Predictions of a model fitted to DFT for real and hypothetical materials (not simulated directly).

ML-r²SCAN gives GaMg2Ag5 [I4/mmm, tetragonal] a plasma frequency ωp of 7.63 eV.

ML-r²SCAN predicts that CaZn2Cu2Ag2Au2 [Cm] has a plasma frequency ωp of 6.03 eV.

ML-r²SCAN predicts that AlY2Ge2 [Amm2, orthorhombic] has a plasma frequency ωp of 3.51 eV.

ML-r2SCAN+rVV10 gives BiCa2Sb [R-3m, rhombohedral] a plasma frequency ωp of 3.83 eV.

ML-r²SCAN gives Ta6CrCu5 [Cmmm] a plasma frequency ωp of 3.76 eV.

ML-r²SCAN gives AlCaSr2O6 [P2_1/c, monoclinic] a plasma frequency ωp of 0.97 eV.

ML-r²SCAN predicts that Ir9Os3Fe4 [Pm-3n, cubic] has a plasma frequency ωp of 3.07 eV.

ML-r²SCAN gives RhEr2As2 [P6_3/mmc, hexagonal] a plasma frequency ωp of 3.37 eV.

ML-r²SCAN predicts that Ga2In2Ag3 [C2/m, monoclinic] has a plasma frequency ωp of 6.63 eV.

ML-r²SCAN gives PtNdSi [I-4, tetragonal] a plasma frequency ωp of 2.16 eV.

ML-r²SCAN predicts that Ni2Ta15Y3C20 [P4_2/m, tetragonal] has a plasma energy ħω_p (r2SCAN) of 2.71 eV.

ML-r²SCAN predicts that Co3ZrSc2 [Cmmm, orthorhombic] has a plasma frequency ωp of 4.44 eV.

ML-r²SCAN predicts that Ru9Ni2VZr2Y8 [P2_1, monoclinic] has a plasma frequency ωp of 2.97 eV.

ML-r²SCAN predicts that AlMnB [Cmcm, orthorhombic] has a plasma frequency ωp of 3.27 eV.

ML-r2SCAN+rVV10 predicts that Bi12Cu3La9Sr3Sb2 [Cmm2, orthorhombic] has a plasma frequency ωp of 1.82 eV.

ML-r²SCAN gives Y4Pd12Ga [Im-3m] a plasma frequency ωp of 3.31 eV.

ML-r²SCAN gives AgHfSi2 [P4/nmm, tetragonal] a plasma frequency ωp of 4.36 eV.

ML-r²SCAN predicts that NiFeAs4 [P2/m, monoclinic] has a plasma frequency ωp of 2.91 eV.

ML-r²SCAN predicts that V3Ti3Sb2 [Pmm2, orthorhombic] has a plasma frequency ωp of 1.96 eV.

ML-r²SCAN gives In2Mg2Ca2N [I4_1/amd, tetragonal] a plasma frequency ωp of 3.33 eV.

ML-r²SCAN gives La6TlZn6GaAu10 [Cmmm] a plasma frequency ωp of 3.59 eV.

ML-r2SCAN, from the Fermi surface predicts that Ca5Ga6Ge3Pt7 [P-3m1, trigonal] has an average unscreened plasma frequency of 4.17 eV.

ML-r²SCAN predicts that FeCdScDySr4 [Pc, monoclinic] has a plasma frequency ωp of 1.49 eV.

ML-r²SCAN gives Ag5Ga4Sn [C2/m] a plasma frequency ωp of 6.43 eV.

ML-r²SCAN predicts that MnIrCuGa [F-43m] has a plasma frequency ωp of 5.60 eV.

ML-r²SCAN gives RuCoCuSc [F-43m, cubic] a plasma frequency ωp of 3.97 eV.

ML-r²SCAN gives TaMnCo2 [Fm-3m] a plasma frequency ωp of 3.99 eV.

ML-r²SCAN gives Hf12Zr17Ga9N24 [Cm] a plasma frequency ωp of 2.87 eV.

ML-r²SCAN gives Co2AgNi2 [I41/amd] a plasma frequency ωp of 5.89 eV.

ML-r²SCAN gives Pd4Hf2ScGe4 [Immm, orthorhombic] a plasma frequency ωp of 2.50 eV.

ML-r²SCAN predicts that Al2TiZr [P4/mmm, tetragonal] has a plasma frequency ωp of 4.43 eV.

ML-r²SCAN predicts that Pt4Cu16Sc5Mg15 [P4/mmm, tetragonal] has a plasma frequency ωp of 4.80 eV.